Calculated results with some random noise added

Q: What does approximate HSE06 give for the S_O substitutional defect and an interstitial F atom side by side in monoclinic HfO2 (remark: S_O–F_i(+6) can rearrange into a lower defect; S_O–F_i(+6) may not be converged; S_O–F_i can rearrange into a lower defect; S_O(+8) may not be converged; F_i(+1) can rearrange into a lower defect; F_i can rearrange into a lower defect)?
A: The binding energy (Fermi level at the host's own trapped hole's level) is 0.89 eV.